# Machine-learning estimates for possibly hypothetical materials (not simulated directly)

Within ML-r²SCAN, a-Al0.56Si0.26Hf0.18OxNy (N/(N+O) = 0.76) (remark: a learned potential made the glass) is found to have a static dielectric constant ε0 of 12.
Within ML-r²SCAN, a-Ge6Sb26Se68 (remark: a learned potential made the glass) is found to have a static dielectric constant ε0 of 20.
amorphous Ga15Si7S63Se15 was studied in ML-r²SCAN (remark: a learned potential made the glass), where its static dielectric constant ε0 equals 7.2.
Within ML-r²SCAN, a-S31Se69 (remark: a learned potential made the glass) is found to have a static dielectric constant ε0 of 6.7.
a-Si0.77Ba0.23O1.77 was studied in ML-r²SCAN (remark: a learned potential made the glass), where its static dielectric constant ε0 equals 6.8.
Within ML-r²SCAN, a-H0.6N0.26Si0.14 (mass density 1.970 g cm⁻³) (remark: a learned potential made the glass) is found to have a static dielectric constant ε0 of 5.0.
a-MgO-La2O3 (32.5 mol% La2O3, balance MgO) was studied in ML-r²SCAN (remark: a learned potential made the glass), where its static dielectric constant ε0 equals 20.
Within ML-r²SCAN, a-HfO2-Al2O3-Sc2O3 (19.4 mol% Al2O3 and 9.7 mol% Sc2O3, balance HfO2) (remark: a learned potential made the glass) is found to have a static dielectric constant ε0 of 16.
Within ML-r²SCAN, a-ZnO-GeO2-Ga2O3-SnO2 (24.6 mol% GeO2, 19 mol% SnO2 and 11.7 mol% Ga2O3, balance ZnO) (remark: a learned potential made the glass) is found to have a static dielectric constant ε0 of 12.
Within ML-r²SCAN, a-Nb2O5-TeO2-GeO2-Ta2O5 (26.8 mol% GeO2, 22.8 mol% Nb2O5 and 11.4 mol% Ta2O5, balance TeO2) (remark: a learned potential made the glass) is found to have a static dielectric constant ε0 of 19.
a-Si0.78Y0.14Ca0.08OxNy (N/(N+O) = 0.48) was studied in ML-r²SCAN (remark: a learned potential made the glass), where its static dielectric constant ε0 equals 9.
Within ML-r²SCAN, amorphous Ge75Al25 oxide (remark: a learned potential made the glass) is found to have a static dielectric constant ε0 of 6.5.